These calculated values have been blurred a little, so none is exact

When Al on Zr's site next to Ge on Zr's site in monoclinic ZrO2 (P21/c) is calculated with approximate HSE06, the transition level above valence band (-1/-3) is 3.82 eV.